Machine-learning estimates, not calculations

| Formula | Method | Remark | Result |
|---|---|---|---|
| La(111) coating on HfSi(210) | ML-predicted r2SCAN+rVV10 | this method has passed no lab check, and failed one on pairs that react | separation work 2.39 J/m2 |
| Fm-3m YH2(111) on P42/mnm MoO2(101) | ML-predicted r2SCAN+rVV10 | - | ideal work of separation (W$_{sep}$) 2.39 J/m2 |
| FeNi$_3$(100)/HgI$_2$(001) stack | ML-predicted r2SCAN+rVV10 | this method failed a lab check: work of separation | ideal work of separation (W$_{sep}$) 1.52 J/m2 |
| Ca(111) coating on LaScO$_3$(001) | ML-predicted r2SCAN+rVV10 | this method failed a lab check: a work of adhesion's change between two substrates | separation work 1.16 J/m2 |
| Y$_3$Ge$_4$(001)/Lu(10$\bar{1}$1) stack | ML-predicted r2SCAN+rVV10 | - | ideal work of separation (W$_{sep}$) 2.55 J/m2 |
| La(111) coating on Mo-ended SrMoO$_3$(001) | ML-predicted r2SCAN+rVV10 | this method has passed no lab check, and failed one on pairs that react | separation work 2.63 J/m2 |
| Fm-3m KBr(110) on Cmc21 ZrGeTe4(010) | ML-predicted r2SCAN+rVV10 | - | ideal work of separation (W$_{sep}$) 0.19 J/m2 |
| Ag(100)/BaPdS$_2$(110) stack | ML-predicted r2SCAN+rVV10 | this method failed a lab check: work of separation | ideal work of separation (W$_{sep}$) 0.78 J/m2 |
| P-3m1 CaMg2Sb2(0001) on P63/mmc BaAgSb(11-20) | ML-predicted r2SCAN+rVV10 | - | ideal work of separation (W$_{sep}$) 0.88 J/m2 |
| P4/mmm TiAl(101) on I41/amd Sn(110) | ML-predicted r2SCAN+rVV10 | - | ideal work of separation (W$_{sep}$) 2.02 J/m2 |
| ThN(100)/NdBO$_3$(100) stack | ML-predicted r2SCAN+rVV10 | this method failed a lab check: work of separation | ideal work of separation (W$_{sep}$) 1.68 J/m2 |
| Cd(0001) on MoO2(100) (tugarinovite structure) | ML-predicted r2SCAN+rVV10 | this method has passed no lab check, and failed one on pairs that react | separation work 0.74 J/m2 |
| Fm-3m DyH2(110) on Pbcn MgNb2O6(100) | ML-predicted r2SCAN+rVV10 | this method failed a lab check: work of separation | ideal work of separation (W$_{sep}$) 1.62 J/m2 |
| MoP(10$\bar{1}$1)/HfSi$_2$(021) stack | ML-predicted r2SCAN+rVV10 | - | ideal work of separation (W$_{sep}$) 3.03 J/m2 |
| PbTe(110)/GeSe(100) stack | ML-predicted r2SCAN+rVV10 | - | ideal work of separation (W$_{sep}$) 0.45 J/m2 |
| Ti$_3$Al(0001)/SrHCl(001) stack | ML-predicted r2SCAN+rVV10 | this method failed a lab check: work of separation | ideal work of separation (W$_{sep}$) 0.69 J/m2 |
| Pm-3m HoMg(110) on P63/mmc Ta2AlC(0001) | ML-predicted r2SCAN+rVV10 | - | ideal work of separation (W$_{sep}$) 3.33 J/m2 |
| WN(10$\bar{1}$0)/PdTe(10$\bar{1}$0) stack | ML-predicted r2SCAN+rVV10 | - | ideal work of separation (W$_{sep}$) 0.57 J/m2 |
| YNi$_2$(100)/Sc$_2$O$_3$(100) stack | ML-predicted r2SCAN+rVV10 | this method failed a lab check: work of separation | ideal work of separation (W$_{sep}$) 2.54 J/m2 |
| FePt(101)/CsICl$_2$(10$\bar{1}$1) stack | ML-predicted r2SCAN+rVV10 | this method failed a lab check: work of separation | ideal work of separation (W$_{sep}$) 1.42 J/m2 |
| CuAu(001)/PtSn(10$\bar{1}$1) stack | ML-predicted r2SCAN+rVV10 | - | ideal work of separation (W$_{sep}$) 3.13 J/m2 |
| hexagonal NbN(10$\bar{1}$1)/MgB$_4$(100) stack | ML-predicted r2SCAN+rVV10 | this method failed a lab check: work of separation | ideal work of separation (W$_{sep}$) 2.96 J/m2 |
| ZnTe(111)B/SrCl$_2$(111) stack | ML-predicted r2SCAN+rVV10 | - | ideal work of separation (W$_{sep}$) 0.2 J/m2 |
| CaMg$_2$N$_2$(10$\bar{1}$1)/SrZnF$_4$(101) stack | ML-predicted r2SCAN+rVV10 | - | ideal work of separation (W$_{sep}$) 1.57 J/m2 |
| Y$_5$Si$_3$(0001)/Ag$_2$BaS$_2$(0001) stack | ML-predicted r2SCAN+rVV10 | this method failed a lab check: work of separation | ideal work of separation (W$_{sep}$) 2.51 J/m2 |
| Pt(111)/LaCd(111) stack | ML-predicted r2SCAN+rVV10 | - | ideal work of separation (W$_{sep}$) 3.86 J/m2 |
| CaNb$_2$O$_4$(100)/ZnSnAs$_2$(100) stack | ML-predicted r2SCAN+rVV10 | - | ideal work of separation (W$_{sep}$) 1.45 J/m2 |
| La(001) coating on Na$_2$O(111) | ML-predicted r2SCAN+rVV10 | this method failed a lab check: a work of adhesion's change between two substrates | separation work 0.95 J/m2 |
| ZrB$_{12}$(110)/monoclinic HfZrO$_4$(001) [ferroelectric hafnia (100)] stack | ML-predicted r2SCAN+rVV10 | this method failed a lab check: work of separation | ideal work of separation (W$_{sep}$) 2.33 J/m2 |
| Fd-3m YPt2(111) on Fd-3m Ge(100) | ML-predicted r2SCAN+rVV10 | this method failed a lab check: work of separation | ideal work of separation (W$_{sep}$) 2.68 J/m2 |
| P-3m1 HfTe2(0001) on Fm-3m Al(100) | ML-predicted r2SCAN+rVV10 | - | ideal work of separation (W$_{sep}$) 0.43 J/m2 |
| NdCd(100)/LaMg(100) stack | ML-predicted r2SCAN+rVV10 | - | ideal work of separation (W$_{sep}$) 2.09 J/m2 |